Machine-learning estimates, not calculations

We ran estimated HSE06 hybrid DFT on a Fe–Hf defect pair (Fe_i–Hf_La) in A-type La2O3 and found that its binding energy (positive if they attract) (between neutral defects) is 0.58 eV. We ran ML-HSE06 hybrid DFT on Ta on Zr's site next to interstitial Ni in monoclinic ZrO2 (space group P21/c) (remark: shallow levels aren't counted) and found that its transition level below conduction band (+2/+1) is 2.3 eV. When a Fe–C defect pair (Fe_Al–C_N) in AlN is calculated with ML-HSE06 hybrid DFT, the binding energy (positive if they attract) (C_N(-1) + Fe_Al(-1) → C_N–Fe_Al(-2)) is -0.71 eV. When a Co–Cd defect pair (Co_Si–Cd_C) in beta-SiC is calculated with ML-estimated HSE06 hybrid DFT (remark: shallow levels aren't counted), the transition level above valence band (-1/-2) is 2.21 eV. When Bi_i migration in GaSb (q = -1) is calculated with ML-predicted r2SCAN meta-GGA, the migration barrier is 1.12 eV. When a vacancy–N defect pair (V_Si–N_O) in α-quartz SiO2 (space group P3221) is calculated with estimated HSE06 hybrid DFT, the binding energy (positive if they attract) (N_O(-1) + v_Si(0) → N_O–v_Si(-1)) is 3.27 eV. We ran estimated HSE06 hybrid DFT on a Si–Pt defect pair (Si_i–Pt_Si) in Si and found that its binding energy (positive if they attract) (Pt_Si(0) + Si_i(+2) → Pt_Si–Si_i(+2)) is 1.85 eV. When a vacancy–Ge defect pair (V_Se–Ge_Zn) in ZnSe is calculated with ML-HSE06 hybrid DFT, the binding energy (positive if they attract) (Fermi level at the valence band's top) is -1.89 eV. We ran estimated HSE06 hybrid DFT on Cl on O's site next to N on O's site in rutile TiO2 (space group P42/mnm) and found that its binding energy (positive if they attract) (Cl_O(+1) + N_O(-1) → Cl_O–N_O(0)) is 0.04 eV. We ran estimated HSE06 hybrid DFT on a Cu–Al defect pair (Cu_Ge–Al_Ge) in Ge (remark: shallow levels aren't counted) and found that its transition level above valence band (-1/-2) is 0.19 eV. When K on In's site next to N on O's site in bixbyite In2O3 (space group Ia-3) is calculated with ML-estimated HSE06 hybrid DFT, the binding energy (positive if they attract) (K_In(-1) + N_O(+4) → K_In–N_O(+3)) is 3.7 eV. We ran estimated HSE06 hybrid DFT on a S–Re defect pair (S_O–Re_Ga) in β-Ga2O3 (space group C2/m) and found that its binding energy (positive if they attract) (Re_Ga(0) + S_O(0) → Re_Ga–S_O(0)) is 0.09 eV. We ran estimated HSE06 hybrid DFT on an In–Be defect pair (In_W–Be_W) in 2H-WSe2 (space group P63/mmc) and found that its binding energy (positive if they attract) (Be_W(-2) + In_W(-1) → Be_W–In_W(-3)) is -0.35 eV. When a B–Au defect pair (B_Si–Au_Si) in zinc-blende SiGe (an ordered alloy) is calculated with ML-estimated HSE06 hybrid DFT, the binding energy (positive if they attract) (Au_Si(-1) + B_Si(-1) → Au_Si–B_Si(-2)) is -0.18 eV. We ran surrogate HSE06 hybrid DFT on a C–C defect pair (C_Si–C_N) in beta-Si3N4 (remark: shallow levels aren't counted) and found that its transition level above valence band (+3/+2) is 0.05 eV. We ran ML-predicted HSE06 hybrid DFT on C on O's site next to N on O's site in α-SnO (space group P4/nmm) and found that its binding energy (positive if they attract) (between neutral defects) is 0.98 eV. We ran ML-HSE06 hybrid DFT on Be on C's site next to interstitial F in C (space group Fd-3m) (remark: shallow levels aren't counted) and found that its transition level above valence band (-2/-3) is 4.47 eV. We ran estimated HSE06 hybrid DFT on a Ni–Be defect pair (Ni_i–Be_Zn) in ZnO and found that its binding energy (positive if they attract) (between neutral defects) is 0.41 eV. When Cr_i migration in InP (q = +2) is calculated with ML-r2SCAN meta-GGA, the migration barrier is 0.97 eV. We ran surrogate HSE06 hybrid DFT on a Si–Mg defect pair (Si_O–Mg_Hf) in orthorhombic HfO2 (space group Pca21) (remark: shallow levels aren't counted) and found that its transition level above valence band (+4/+2) is 2.7 eV. When a Zr–Ca defect pair (Zr_B–Ca_B) in c-BN is calculated with surrogate HSE06 hybrid DFT (remark: shallow levels aren't counted), the transition level above valence band (+2/+1) is 0.21 eV. We ran surrogate HSE06 hybrid DFT on W on Zr's site next to interstitial Li in HfZrO4 (space group Pc) (an ordered alloy) (remark: shallow levels aren't counted) and found that its transition level above valence band (-1/-2) is 4.78 eV. We ran surrogate HSE06 hybrid DFT on a Mo–F defect pair (Mo_Sc–F_O) in bixbyite Sc2O3 (remark: shallow levels aren't counted) and found that its transition level below conduction band (+1/0) is 1.09 eV. We ran ML-predicted HSE06 hybrid DFT on a K–As defect pair (K_Ga–As_Ga) in GaN and found that its binding energy (positive if they attract) (between neutral defects) is 4.77 eV.